Machine-learning estimates, not calculations

Pm-3m KNiF3(100) on Pnnm CaCl2(010) by ML-estimated r2SCAN+rVV10 -> work of separation 0.65 J/m²
Fd-3m C(100) on R-3 ZnTiO3(10-14) by ML-estimated r2SCAN+rVV10 -> work of separation 2.19 J/m²
Pnma Cr3C (010)/P21 Te2O5 (100) junction by ML-estimated r2SCAN+rVV10 (remark: this method failed a lab check: work of separation) -> work of separation 4.72 J/m²
P63/mmc La (0001)/Fddd Sc2S3 (001) junction by ML-estimated r2SCAN+rVV10 (remark: this method failed a lab check: work of separation) -> work of separation 1.93 J/m²
P-43m Cu3TaS4 (100)/P42/mmc PtS (101) junction by ML-estimated r2SCAN+rVV10 -> work of separation 0.61 J/m²
Pnma SrRuO3 (010)/P6/mmm ZrB2 (11-20) junction by ML-estimated r2SCAN+rVV10 -> work of separation 3.48 J/m²
P4/mbm Mo3B2 (100)/Fm-3m Li2Se (110) junction by ML-estimated r2SCAN+rVV10 (remark: this method failed a lab check: work of separation) -> work of separation 1.65 J/m²
Au (001) on a LiF (110) substrate by ML-estimated r2SCAN+rVV10 (remark: this method failed a lab check: a work of adhesion's change between two substrates) -> work of separation 0.5 J/m²
Cmcm CaAg(010) on P63/mmc MoTe2(0001) by ML-estimated r2SCAN+rVV10 (remark: this method failed a lab check: work of separation) -> work of separation 0.82 J/m²
P6/mmm LaGa2 (0001)/F-43m GaP (110) junction by ML-estimated r2SCAN+rVV10 (remark: this method failed a lab check: work of separation) -> work of separation 1.93 J/m²
Pa-3 ZnSe2(100) on Cmce Ba2PdF6(100) by ML-estimated r2SCAN+rVV10 -> work of separation 0.82 J/m²
Al (001) on a NbB (010) substrate by ML-estimated r2SCAN+rVV10 (remark: this method has passed no lab check, and failed one on pairs that react) -> work of separation 3.47 J/m²
P63/mmc Ti (10-11)/Fm-3m Pb (110) junction by ML-estimated r2SCAN+rVV10 -> work of separation 2.32 J/m²
P63/m Ba4Ta2O9 (10-10)/F-43m NbFeSb (110) junction by ML-estimated r2SCAN+rVV10 -> work of separation 0.84 J/m²
P4/mmm TiAl (110)/Fm-3m Au (110) junction by ML-estimated r2SCAN+rVV10 -> work of separation 3.29 J/m²
CoAl(110) on LaOCl(001) (matlockite structure) by ML-estimated r2SCAN+rVV10 (remark: this method failed a lab check: a work of adhesion's change between two substrates) -> work of separation 0.42 J/m²
I-42d CuBSe2 (101)/Pm-3m Rb3AuO (100) junction by ML-estimated r2SCAN+rVV10 -> work of separation 0.86 J/m²
Fd-3m ZrMo2(111) on Fm-3m Na2S(111) by ML-estimated r2SCAN+rVV10 (remark: this method failed a lab check: work of separation) -> work of separation 1.05 J/m²
Pm-3m LaZn (110)/Pnnm CrB4 (101) junction by ML-estimated r2SCAN+rVV10 -> work of separation 2.74 J/m²
P63/mmc Ti3Al (0001)/P-6m2 ZrTe (10-11) junction by ML-estimated r2SCAN+rVV10 -> work of separation 3.03 J/m²
Pm-3m YB6 (110)/Cmcm YGe (010) junction by ML-estimated r2SCAN+rVV10 -> work of separation 2.47 J/m²
Fd-3m Si(110) on Amm2 KNbO3(010) by ML-estimated r2SCAN+rVV10 -> work of separation 1.43 J/m²
I4/mmm TiAl3 (112)/P21212 Pd7Se4 (100) junction by ML-estimated r2SCAN+rVV10 -> work of separation 3.11 J/m²
Fddd TiSi2 (010)/R-3c Ga2O3 (0001) junction by ML-estimated r2SCAN+rVV10 (remark: this method failed a lab check: work of separation) -> work of separation 1.7 J/m²
Im-3m Nb (110)/P-421m AgYTe2 (001) junction by ML-estimated r2SCAN+rVV10 (remark: this method failed a lab check: work of separation) -> work of separation 1.77 J/m²
Ia-3 Y2O3(110) on F-43m GaP(110) by ML-estimated r2SCAN+rVV10 -> work of separation 1.45 J/m²
P4/mmm MnPd(001) on Cmc21 Bi2SiO5(110) by ML-estimated r2SCAN+rVV10 (remark: this method failed a lab check: work of separation) -> work of separation 1.79 J/m²
Cmcm ZrSi(010) on Pm-3m PrCd(110) by ML-estimated r2SCAN+rVV10 -> work of separation 2.15 J/m²
I4/mmm Y2BiO2 (001)/Pm-3m LaPb3 (110) junction by ML-estimated r2SCAN+rVV10 -> work of separation 1.86 J/m²
Pa-3 CuS2 (110)/Pm-3m ThRh3 (110) junction by ML-estimated r2SCAN+rVV10 -> work of separation 3.26 J/m²
Fm-3m ScSb(100) on P-3m1 HfTe2(0001) by ML-estimated r2SCAN+rVV10 -> work of separation 0.33 J/m²
P4/mmm MnPt (001)/Pnnm NiSb2 (101) junction by ML-estimated r2SCAN+rVV10 -> work of separation 2.5 J/m²